Surrogate-model predictions

ML-HSE06 hybrid DFT gives the V_Ga–Oᵢ pair in zinc-blende GaP (remark: shallow levels aren't counted) a charge-state transition level (+/0) referenced to the VBM of 0.18 eV.
ML-estimated HSE06 hybrid DFT gives interstitial Cu next to interstitial Cu in θ-Al2O3 [C2/m] (remark: shallow levels aren't counted) a charge-state transition level (3+/2+) referenced to the VBM of 1.68 eV.
ML-predicted HSE06 hybrid DFT predicts that Ag on Si's site next to K on Si's site in diamond cubic Si [Fd-3m] (remark: shallow levels aren't counted) has a charge-state transition level (2+/+) referenced to the VBM of 0.01 eV.
ML-estimated HSE06 hybrid DFT gives the Sc_Hf–Zn_Zr pair in HfZrO₄ [Pc] (ordered alloy structure) (remark: shallow levels aren't counted) a charge-state transition level (−/3−) referenced to the VBM of 1.49 eV.
estimated HSE06 hybrid DFT gives the Ag_Si–P_Si pair in zinc-blende SiGe [F-43m] (ordered alloy structure) (remark: shallow levels aren't counted) a charge-state transition level (+/0) referenced to the VBM of 0.15 eV.
ML-predicted HSE06 hybrid DFT predicts that the As_Si–V_C pair in beta-SiC (remark: shallow levels aren't counted) has a charge-state transition level (+/0) referenced to the VBM of 1.94 eV.
ML-estimated HSE06 hybrid DFT gives Mg on Ga's site next to Mo on Ga's site in wurtzite GaN [P63mc] (remark: shallow levels aren't counted) a charge-state transition level (0/−) referenced to the VBM of 2.97 eV.
estimated HSE06 hybrid DFT predicts that the Mg_Zn–P_O pair in wurtzite ZnO (remark: shallow levels aren't counted) has a charge-state transition level (3+/+) referenced to the VBM of 0.46 eV.
ML-estimated HSE06 hybrid DFT gives the P_O–Sc_Cu pair in cuprite (Cu₂O) (remark: shallow levels aren't counted) a charge-state transition level (+/0) referenced to the VBM of 1.67 eV.
surrogate HSE06 hybrid DFT gives the Nb_Zr–Niᵢ pair in m-ZrO₂ (remark: shallow levels aren't counted) a charge-state transition level (4+/3+) referenced to the VBM of 0.62 eV.
estimated HSE06 hybrid DFT predicts that the As_O–Sc_Mg pair in MgO [Fm-3m] (remark: shallow levels aren't counted) has a charge-state transition level (5+/4+) referenced to the VBM of 0.1 eV.
surrogate HSE06 hybrid DFT predicts that the N_O–Sc_In pair in bixbyite In₂O₃ [Ia-3] (remark: shallow levels aren't counted) has a charge-state transition level (4+/3+) referenced to the VBM of 0.83 eV.